None of the values below was calculated or measured; each is a machine-learned estimate of what the named method would yield. Some random noise has been added.

For the complex binding energy for neutral defects (positive if bound) of the F(Si)-Zr(Si) associate in silicon-I, ML-DFT-HSE06 yields 2.83 eV.
Result for a H_Ge-Zr_i pair in zincblende GeSi (chemically ordered alloy), ML-DFT-HSE06 level, E_b for neutral defects (positive means attraction): 2.6 eV.
The ML-DFT-HSE06 prediction for the interstitial trapping energy (energy before capture minus energy after, neutral charge states throughout) of a single gold interstitial trapped by the dopant-decorated vacancy Bi2V in silicon-I is 3.5 eV.
Note on vanadium on Ge's site next to interstitial O in zinc-blende SiGe (F-43m, an ordered alloy): pair binding energy (neutral defects, isolated defects minus complex) with ML-DFT-HSE06 is 2.21 eV.
With ML-DFT-HSE06, the pairing energy (positive = bound) for neutral defects for a pair made of boron in an interstitial position and zinc in an interstitial position in diamond-cubic Ge (Fd3̄m) is about 1.92 eV.
